According to ML-DFT (r2SCAN), the (31-1) surface of Y2Co2Si [C2/c] has a surface formation energy of 1.34 J/m².